Estimates, from a fitted model

For each compound: ML-estimated melting temperature [K]; ML-estimated heat of formation [eV atom⁻¹]; ML-estimated Debye temperature [K]; ML-estimated average atomic volume [Å³]
C7Zr8 3575 -1.07 690 13.6
SbF5 374 -2.26 230 15.1
NaErTe2 1573 -1.47 190 31
Al2Ti2O7 (Fd-3m) 1891 -3.35 770 9.6
TiN2 2027 -1.07 900 8.6
Cd3S2Br2 (#199) 985 -0.86 170 26
ClNi2Sn 1053 -0.52 230 16.6
Rh3Ba2S2 1570 -1.12 240 22
K6Na3La2ScCl18 904 -2.40 220 29
Sb2TlIn3S8 972 -0.53 210 24
CaGe5K2O12 1404 -2.21 420 14.0
MnPPd2Pt4 1466 -0.41 240 14.5
AuSBr7 339 -0.15 100 32
NbHo2 1615 -0.01 200 26
In1.6Cu0.4S2.6 1336 -0.69 260 22
Co2Hg9Te3O21 1056 -0.89 240 13.5